These calculated values have been blurred a little, so none is exact.

The work of separation that approximate r2SCAN+rVV10 assigns to R-3c Ti<sub>2</sub>O<sub>3</sub>(0001) on Fm-3m PbS(111) (remark: this method failed a lab check: work of separation) is 1.4 J/m².
The segregation energy (from the interior of GaN) for F as an interstitial at the interface of In0.25Ga0.75N on GaN(0001) (2.85×10¹⁴ per cm²), according to approximate HSE06, is -0.58 eV.
We report the approximate r2SCAN segregation energy (from the interior of Si0.25Ge0.75) for Cu_i at the Ge/Si<sub>0.25</sub>Ge<sub>0.75</sub>(001) heterointerface (1.59×10¹⁴/cm²) (remark: another sort of site lies lower; the alloy is an ordered stand-in) as about 0.0 eV.
Our approximate r2SCAN+rVV10 with HSE06 band edges estimate of the hole barrier from the lower sheet into the upper for a PtTeSe/MoSTe heterobilayer (remark: unreliable, as it has next to no gap; this method failed a lab check: barrier for holes) is 1.1 eV.
The valence band offset (Si0.75Ge0.25 less Si) for the interface of Si0.75Ge0.25 on Si(001) (remark: the alloy is an ordered stand-in), according to approximate HSE06, is about 0.3 eV.
Q: What is the approximate HSE06 with spin–orbit coupling electron barrier from the first layer into the second for the interface of Zn<sub>0.625</sub>Mg<sub>0.375</sub>S<sub>0.5625</sub>Te<sub>0.4375</sub> with MgS, coherently strained to (001)-oriented Hg<sub>0.5</sub>Mg<sub>0.5</sub>S? A: 0.2 eV.
If you need the binding energy (positive if they attract) (between neutral defects) for the magnesium–beryllium complex (Mg<sub>B</sub>–Be<sub>B</sub>) in B1 N1 (F-43m), approximate HSE06 gives 1.02 eV.
The entry for Ru in Rh at 550 K records the approximate r2SCAN segregation energy at the deepest site as -0.31 eV.
In the approximate r2SCAN (Ansatz, on a learned potential's structure, mesh ang: 32) description of the Ru (11-21) grain boundary with C at interstitial site 1, the segregation energy per defect is -0.64 eV.
For crystalline Hf3WC4 on amorphous HfO2 with 2 O/nm² between them (remark: a learned potential made the glass), the approximate r2SCAN unrelaxed work of separation is 3.37 J/m².
